{"formula": "rhombohedral Ca3Ag8Sn", "sg": "No. 160", "case": "(0001) facet", "xc": "ML-RPBE", "DFT-RPBE adsorption energy E_ads of N [eV]": 0.82}
{"formula": "melt-quenched amorphous 42.2SiO2·24.9ZrO2·24.9ZnO·8.1Al2O3", "xc": "ML-r2SCAN+rVV10", "remark": "a learned potential made the glass", "Young's modulus (Y) [GPa]": 93}
{"formula": "monoclinic Ba5Zn2Cd2Mo2Se4O11", "sg": "No. 14", "xc": "ML-r²SCAN", "remark": "without LO-TO splitting", "highest optical phonon frequency at Γ [cm⁻¹]": 850}
{"formula": "a-SiO2/(Nd,Y)Ox/a-HfO2 (Nd:Y = 50:50 in the interlayer)", "xc": "ML-r²SCAN", "remark": "a learned potential made the glass; this method failed a lab check; the HfO2 is largely crystalline", "threshold voltage shift ΔVth [V]": -0.505}
{"formula": "monoclinic LaAgTe2", "sg": "No. 14", "xc": "ML-r2SCAN+rVV10", "formation energy [eV/atom]": -1.20}
{"formula": "TiSe on Ge(110)", "xc": "ML-r²SCAN", "specific interfacial energy [J/m²]": 0.93}
{"formula": "monoclinic BeSiAsP", "sg": "No. 9", "case": "Li_Be center, optimal growth conditions for forming the defect", "xc": "ML-r2SCAN with HSE06 band edges", "remark": "further charges may be stable", "defect formation energy E^f for a mid-gap Fermi level [eV]": 0.97}
{"formula": "rhombohedral CaSc20Ti3In8", "sg": "No. 148", "xc": "ML-HSE", "predicted electronic band gap [eV]": 0.00}
{"formula": "orthorhombic Br2Te2Se", "sg": "No. 26", "xc": "ML-HSE06+D3", "static εr": 20.0}
{"formula": "monoclinic Bi12AuNb3O28", "sg": "No. 3", "xc": "ML-HSE", "predicted electronic band gap [eV]": 2.17}
{"formula": "tetragonal Rb2BaSnSe4", "sg": "No. 121", "case": "Ba_Se center, optimal growth conditions for forming the defect", "xc": "ML-r2SCAN+rVV10 with HSE06 band edges", "remark": "further charges may be stable", "defect formation energy E^f for a mid-gap Fermi level [eV]": 2.83}
{"formula": "melt-quenched amorphous Al0.68Si0.24Sc0.08O1.302N0.212", "xc": "ML-r2SCAN+rVV10", "remark": "a learned potential made the glass", "density [g cm⁻³]": 3.05}